According to ML-r2SCAN+D4, the (110) surface of W2S5I2 [C2/c] has an E_vac − E_VBM of 5.75 eV.